Predictions of a model fitted to DFT for real and hypothetical materials (not simulated directly).

We ran ML-r²SCAN+rVV10 with HSE06 band edges on the Nb(110)/PtTe2 monolayer contact (remark: this method failed a lab check) and found that its Schottky barrier height for electrons is 1.0 eV.
When monolayer WSSe (S side down) on Cu3Au(111) is calculated with ML-r²SCAN+rVV10 with HSE06 band edges (remark: this method failed a lab check), the Schottky barrier height for electrons is 0.5 eV.
We ran ML-r²SCAN+rVV10 with HSE06 band edges on the NbSe2/MoSe2 monolayer contact (remark: this method failed a lab check) and found that its Schottky barrier height for electrons is 1.6 eV.
We ran ML-r²SCAN+rVV10 with HSE06 band edges on monolayer SnS on PdTe2 (remark: this method failed a lab check) and found that its Schottky barrier height for electrons is 1.3 eV.
We ran ML-r²SCAN+rVV10 with HSE06 band edges on the Zr(0001)/MoTe2 monolayer contact (remark: this method failed a lab check) and found that its Schottky barrier height for electrons is 0.6 eV.
We ran ML-r²SCAN+rVV10 with HSE06 band edges on the NbSe2/MoSi2N4 monolayer contact (remark: this method failed a lab check) and found that its Schottky barrier height for electrons is 1.9 eV.
When the WSi2(110)/HfSe2 monolayer contact is calculated with ML-r²SCAN+rVV10 with HSE06 band edges (remark: this method failed a lab check), the Schottky barrier height for electrons is 0.2 eV.
We ran ML-r²SCAN+rVV10 with HSE06 band edges on the Au(111)/SnSe monolayer contact (remark: this method failed a lab check) and found that its Schottky barrier height for electrons is 1.0 eV.
We ran ML-r²SCAN+rVV10 with HSE06 band edges on the AuIn2(111)/MoS2 monolayer contact (remark: this method failed a lab check) and found that its Schottky barrier height for electrons is 0.4 eV.
We ran ML-r²SCAN+rVV10 with HSE06 band edges on the CoSi2(111)/BiOBr monolayer contact (remark: this method failed a lab check) and found that its Schottky barrier height for electrons is 0.1 eV.
We ran ML-r²SCAN+rVV10 with HSE06 band edges on the In(101)/MoSSe monolayer (Se side down) contact (remark: this method failed a lab check) and found that its Schottky barrier height for electrons is 0.5 eV.
We ran ML-r²SCAN+rVV10 with HSE06 band edges on the AuIn2(111)/GeSe monolayer contact (remark: this method failed a lab check) and found that its Schottky barrier height for electrons is 0.8 eV.
We ran ML-r²SCAN+rVV10 with HSE06 band edges on monolayer ZrNCl on Ta(111) (remark: this method failed a lab check) and found that its Schottky barrier height for electrons is -0.1 eV.
When the Pd(100)/Sb2Te3 monolayer contact is calculated with ML-r²SCAN+rVV10 with HSE06 band edges (remark: this method failed a lab check), the Schottky barrier height for electrons is 0.0 eV.
When the PdTe2/α-In2Se3 monolayer (tetrahedral In down) contact is calculated with ML-r²SCAN+rVV10 with HSE06 band edges (remark: this method failed a lab check), the Schottky barrier height for electrons is 0.7 eV.
We ran ML-r²SCAN+rVV10 with HSE06 band edges on monolayer WSi2N4 on NbC(100) (remark: this method failed a lab check) and found that its Schottky barrier height for electrons is 0.5 eV.